Estimated by a model fitted to DFT

[ML-predicted HSE06] α-Al2O3, Sc–Li complex (ScAl–LiAl): binding energy of the complex (> 0 is attractive) for (Li(Al)-Sc(Al))^{••} from Li(Al)^{••} + Sc(Al)^{×} = 0.29 eV
[ML-HSE06] 4H-SiC, Mg–Ba complex (MgSi–BaSi): binding energy of the complex (> 0 is attractive) for neutral defects = 1.47 eV
[ML-predicted HSE06] cubic In2O3, Sc–Sc complex (ScIn–ScIn): binding energy of the complex (> 0 is attractive) for neutral defects = 0.04 eV
[ML-HSE06] HfO2 (Pca21), interstitial Na next to interstitial O: binding energy of the complex (> 0 is attractive) for (Na(i)-O(i))′ from Na(i)^{•} + O(i)′′ = 0.75 eV